Surrogate-model predictions

ML-r2SCAN gives diffusion of interstitial Cd in polar orthorhombic hafnia (doubly positive) a migration barrier of 1.61 eV.